Estimated by a model fitted to DFT

compound  symmetry  system  method  remark  result
wurtzite GaN  -  nearest-neighbor v_N–P_Ga pair  ML-predicted HSE06  -  binding energy for P_Ga⁰ + v_N⁰ ⇌ (P_Ga-v_N)⁰ (> 0 is attractive) 1.98 eV
monoclinic HfO2  P2_1/c, No. 14  nearest-neighbor Hf_i–N_O pair  surrogate HSE06  -  binding energy for neutral defects (> 0 is attractive) 3.95 eV
zinc-blende ZnSe  F-43m  Ta on Zn's site next to interstitial N  surrogate HSE06  shallow levels aren't counted  charge-state transition level (0/+) referenced to the VBM 0.49 eV
tetragonal SrTiO3  -  nitrogen interstitial migration, charge state +1  ML-estimated r2SCAN  -  migration barrier 1.11 eV
α-quartz SiO2  P3221  vacancy of O next to interstitial K  ML-predicted HSE06  -  binding energy for v_O⁰ + K_i⁺ ⇌ (v_O-K_i)⁺ (> 0 is attractive) 0.15 eV
alpha-SnO  -  nearest-neighbor N_O–Lu_Sn pair  ML-predicted HSE06  -  binding energy for Lu_Sn⁻ + N_O⁻ + 2 h⁺ ⇌ (Lu_Sn-N_O)⁰ (> 0 is attractive) 0.3 eV
4H-SiC  -  tantalum interstitial migration, charge state +4  ML-r2SCAN  -  migration barrier 2.06 eV
SnO2  P42/mnm  Lu migration by the interstitial mechanism, rutile, charge +3  ML-predicted HSE06  -  migration barrier 1.14 eV
rutile TiO2  P4_2/mnm, No. 136  nearest-neighbor Ca_Ti–Ca_Ti pair  estimated HSE06  -  binding energy for Ca_Ti²⁻ + Ca_Ti²⁻ ⇌ (Ca_Ti-Ca_Ti)⁴⁻ (> 0 is attractive) -0.33 eV
zinc-blende CdTe  -  ruthenium interstitial migration, charge state 0  ML-predicted r2SCAN  -  migration barrier 0.77 eV
MgO  Fm-3m  Ge on Mg's site next to Ti on Mg's site  ML-HSE06  shallow levels aren't counted  charge-state transition level (+/3+) referenced to the VBM 3.77 eV
monoclinic ZrO2  P21/c  Lu on Zr's site next to Ti on Zr's site  ML-estimated HSE06  -  binding energy for Lu_Zr⁰ + Ti_Zr⁺ ⇌ (Lu_Zr-Ti_Zr)⁺ (> 0 is attractive) 0.32 eV
InGaZnO4  P2/m  Se on O's site next to Si on Ga's site, an ordered alloy  ML-HSE06  shallow levels aren't counted  charge-state transition level (+/2+) referenced to the VBM 0.53 eV
sinoite (Si2N2O)  -  nearest-neighbor C_i–P_Si pair  estimated HSE06  -  binding energy for P_Si⁺ + C_i⁺ ⇌ (P_Si-C_i)²⁺ (> 0 is attractive) -0.72 eV
CuAu-I ordered InGaAs2  P-4m2  B on Ga's site next to Ca on In's site, an ordered alloy  ML-predicted HSE06  -  binding energy for neutral defects (> 0 is attractive) 0.11 eV
diamond-cubic Si  -  diffusion of the Ga_Si-v_Si complex, charge state +1  estimated r2SCAN  -  migration barrier 1.51 eV
rock-salt ZrN  -  diffusion of the Pd_N-v_N complex  ML-predicted r2SCAN  -  migration barrier 4.09 eV
bixbyite Sc2O3  -  nearest-neighbor Cu_i–v_O pair  surrogate HSE06  shallow levels aren't counted  charge-state transition level (2−/−) referenced to the VBM 5.62 eV
rutile GeO2  -  palladium interstitial migration, charge state 0  ML-predicted HSE06  -  migration barrier 0.39 eV
wurtzite AlN  P6_3mc, No. 186  nearest-neighbor Co_i–Ta_Al pair  estimated HSE06  shallow levels aren't counted  charge-state transition level (2−/−) referenced to the VBM 5.57 eV
corundum (Al2O3)  -  nearest-neighbor Ta_Al–C_Al pair  ML-predicted HSE06  -  binding energy for C_Al⁺ + Ta_Al²⁺ ⇌ (C_Al-Ta_Al)³⁺ (> 0 is attractive) 0.56 eV
ZB GaAs  -  nearest-neighbor K_Ga–Be_Ga pair  surrogate HSE06  shallow levels aren't counted  charge-state transition level (3−/2−) referenced to the VBM 0.97 eV
2H-MoS2  P6_3/mmc, No. 194  nearest-neighbor Si_Mo–As_S pair  surrogate HSE06  -  binding energy for As_S⁻ + Si_Mo⁻ ⇌ (As_S-Si_Mo)²⁻ (> 0 is attractive) -0.08 eV
C  Fd-3m  S on C's site next to interstitial Be  estimated HSE06  shallow levels aren't counted  charge-state transition level (2+/3+) referenced to the VBM 0.16 eV
HfZrO4  Pc, No. 7  nearest-neighbor Ti_Hf–Sr_Hf pair, alloy with ordered site occupancy  estimated HSE06  -  binding energy for neutral defects (> 0 is attractive) 0.69 eV
β-Ga2O3  C2/m, No. 12  nearest-neighbor Sn_Ga–Ca_Ga pair  ML-HSE06  shallow levels aren't counted  charge-state transition level (0/+) referenced to the VBM 0.48 eV
WS2  P63/mmc  Br migration by the interstitial mechanism, bulk 2H, charge +1  ML-predicted r2SCAN  -  migration barrier 0.57 eV
β-Si3N4  P63/m  Lu on Si's site next to Zr on Si's site  ML-HSE06  -  binding energy for Lu_Si⁻ + Zr_Si⁰ ⇌ (Lu_Si-Zr_Si)⁻ (> 0 is attractive) 0.02 eV
wurtzite ZnO  -  nearest-neighbor O_i–Ni_Zn pair  estimated HSE06  -  binding energy for EF at midgap (> 0 is attractive) 0.27 eV
wurtzite BeO  -  diffusion of the Br_O-v_O complex, charge state +1  ML-estimated r2SCAN  -  migration barrier 4.9 eV
zinc-blende SiGe  F-43m, No. 216  nearest-neighbor Na_i–Ni_Si pair, alloy with ordered site occupancy  ML-HSE06  -  binding energy for Ni_Si⁻ + Na_i⁺ ⇌ (Ni_Si-Na_i)⁰ (> 0 is attractive) 0.52 eV
CoSi2  Fm-3m  Be migration by the vacancy mechanism, fluorite-type, on Co's site, paired with a vacancy of Co  ML-r2SCAN  -  migration barrier 2.77 eV